Predictions of a model fitted to DFT for real and hypothetical materials (not simulated directly).

Pb(111) deposited on YF₃(001) by ML-r2SCAN+rVV10 → interfacial separation 2.65 Å
Sr(SH)Br [P6₃mc] by ML-r2SCAN+rVV10 shifted to the HSE06 gap → estimated absorption edge offset above E_g 0.146 eV
SrOs₂AuSi [P4/nmm] by ML-r2SCAN → ε_1 at 633 nm 0.9
La₄GeAsPb₂ [P2/m] by ML-r2SCAN+rVV10 → Fermi-level density of states g(E_F) in the presence of SOC 0.551 per eV per atom
Fe12IrZn3 [Pmmm] by ML-r2SCAN → mass density 8.88 g/cm³
La₅AuCu₄ [P4/mmm] by ML-r2SCAN → reflectance at the local minimum of the reflection spectrum 49.0 %
Sr₂CuSi₃ [Fmmm] by ML-r2SCAN → reflectance (λ = 450 nm) 41.1 %
ordered LiAlTe₀.₅Se₁.₅ [C2], selenium vacancy (VSe), under the most favorable growth conditions for the defect by ML-r2SCAN+rVV10 with HSE06 band edges (remark: further charges may be stable) → formation energy (charge +2, Fermi level at VBM) -0.85 eV
ordered MgGe₀.₅Si₀.₅As₂ [I4̄] by ML-r2SCAN+rVV10 → max. phononic bandgap width 51 cm⁻¹
Bi3(MgS4)2 [R-3m] by ML-r2SCAN → c-axis hole mass m_h,c 2.09 m_0
RuSbTeO₆ [P3̄1c] by ML-r2SCAN → mass density 6.73 g/cm³
FrCs₃Ga₄Si₄O₁₆ [P1] by ML-r2SCAN shifted to the HSE06 gap → refractive index n (λ = 589 nm) 1.63
CaZnNiF₆ [P3̄1c], (101̄2) surface by ML-r2SCAN+U → estimated surface band gap 4.20 eV
La₂Pt₄Zn₃Al [P4̄m2] by ML-r2SCAN → worst-axis ρ_0λ 23.8 ×10⁻¹⁶ Ω m²
Pd₄Se(001)/ScAs(100) interface, lattice match 2 by ML-r2SCAN+rVV10 → Φ(film) − Φ(substrate) 0.46 eV
La₁₅Al₁₄Ga₃Ag₆ [R3m] by ML-r2SCAN → L* 81.4
Na₆O₂Se [P31m] by ML-r2SCAN+rVV10 → effective hole mass parallel to the ab plane 6.5 m_0
CaLa4Ag3Ir [C2] by ML-r2SCAN → absorptive part ε_2 of the interband dielectric function averaged from 800 to 2500 nm 39.7
MgRu₂O₆ [P321], at a temperature of 300 K by ML-r2SCAN → thermal diffusivity of the lattice 5.7 mm²/s
Hf7H8N6O2S [C2/m] by ML-r2SCAN → r²SCAN bandgap excluding SOC 1.98 eV
ordered W₀.₅Mo₀.₅Pd₃ [Pmm2] by ML-r2SCAN → worst-axis ρ_0λ 30.2 ×10⁻¹⁶ Ω m²
SrMgSn₆ [Amm2] by ML-r2SCAN → VLT (10 nm film) 15.9 %
Y₈RuCa₂ [Cm] by ML-r2SCAN → spin polarization ratio at the Fermi level 1 %
TmPdBi [F-43m] by ML-r2SCAN → lattice vibrational free energy at 200 K -15.7 meV/atom
Ca₂FeO₂(AlO₃) [Cm] by ML-r2SCAN+U shifted to the HSE06 gap → photon energy hν at the 1 per micron onset of direct absorption 3.68 eV
MgH₄Te₄O₆ [C2/c] by ML-r2SCAN → hole DOS effective mass 2.96 m_0
Nb₅CoCr₂N [Cmc2₁] by ML-r2SCAN → binding energy per atom relative to free atoms (SOC included) 5.67 eV/atom
TeO₃(011̄2)/BaSnO₃(100) interface by ML-r2SCAN+rVV10 → interfacial dipole energy 2.71 eV
Hf₂Sn₃O₁₀ [Pmc2₁] by ML-r2SCAN → estimated E_g (direct) 2.52 eV
SrPd₄Te₁₂ [Im3̄] by ML-r2SCAN → reflectance (λ = 650 nm) 56.8 %
lutetium niobate (LuNbO₄) [C2/c], tungsten substituting for niobium (WNb), under the most favorable growth conditions for the defect by ML-r2SCAN with HSE06 band edges (remark: further charges may be stable) → formation energy (charge -1, Fermi level at VBM) 4.84 eV
LaSi₃As₅ [P2₁] by ML-r2SCAN+rVV10 shifted to the HSE06 gap → η_max of an ideal 0.5 μm thick solar cell (direct transitions only) 17.3 %